Estimated by a model fitted to DFT

{"formula": "Pt(100) (Fm-3m)/K2PdCl4(100) (P4/mmm) junction", "xc": "ML-estimated r2SCAN+rVV10", "remark": "this method failed a lab check: work of separation", "work of interfacial separation [J m-2]": 0.28}
{"formula": "V3Ge(110) (Pm-3n)/Sr4As2O(001) (I4/mmm) junction", "xc": "ML-estimated r2SCAN+rVV10", "remark": "this method failed a lab check: work of separation", "work of interfacial separation [J m-2]": 1.6}
{"formula": "GaN(100) (F-43m)/FeBO3(10-14) (R-3c) junction", "xc": "ML-estimated r2SCAN+rVV10", "work of interfacial separation [J m-2]": 2.67}
{"formula": "CaI2(0001) (P-3m1)/ScN(100) (Fm-3m) junction", "xc": "ML-estimated r2SCAN+rVV10", "work of interfacial separation [J m-2]": 0.26}
{"formula": "CrB4(101) (Pnnm)/LiPb(10-11) (R-3m) junction", "xc": "ML-estimated r2SCAN+rVV10", "work of interfacial separation [J m-2]": 1.67}
{"formula": "Hf(0001) on TaB(101) (CrB structure)", "xc": "ML-estimated r2SCAN+rVV10", "remark": "this method has passed no lab check, and failed one on pairs that react", "work of separation (WoS) [J m-2]": 4.3}
{"formula": "Fm-3m Al(100) on Fm-3m KBr(100)", "xc": "ML-estimated r2SCAN+rVV10", "remark": "this method failed a lab check: work of separation", "work of interfacial separation [J m-2]": 0.24}
{"formula": "Pnma ZrGe(110) on P4/mbm Ta3B2(110)", "xc": "ML-estimated r2SCAN+rVV10", "work of interfacial separation [J m-2]": 3.64}
{"formula": "K(100) (Im-3m)/Pt(110) (Fm-3m) junction", "xc": "ML-estimated r2SCAN+rVV10", "work of interfacial separation [J m-2]": 2.12}
{"formula": "Sc2C(01-11) (P-3m1)/TaRu(111) (P4/mmm) junction", "xc": "ML-estimated r2SCAN+rVV10", "work of interfacial separation [J m-2]": 3.47}
{"formula": "Pm-3m HfRu(100) on Cmcm FeAl6(001)", "xc": "ML-estimated r2SCAN+rVV10", "work of interfacial separation [J m-2]": 5.05}
{"formula": "P4/mmm MnPt(101) on Im-3m Fe(100)", "xc": "ML-estimated r2SCAN+rVV10", "work of interfacial separation [J m-2]": 3.53}
{"formula": "CaCN2(11-20) (R-3m)/TbAsO4(100) (I41/amd) junction", "xc": "ML-estimated r2SCAN+rVV10", "work of interfacial separation [J m-2]": 0.91}
{"formula": "Ta3AlC2(0001) (P63/mmc)/HoTl(100) (Pm-3m) junction", "xc": "ML-estimated r2SCAN+rVV10", "work of interfacial separation [J m-2]": 3.51}
{"formula": "P6/mmm VB2(10-11) on P4/mmm CoPt(101)", "xc": "ML-estimated r2SCAN+rVV10", "work of interfacial separation [J m-2]": 3.59}
{"formula": "Sr(001) on WO2(100) (tugarinovite structure)", "xc": "ML-estimated r2SCAN+rVV10", "remark": "this method has passed no lab check, and failed one on pairs that react", "work of separation (WoS) [J m-2]": 1.59}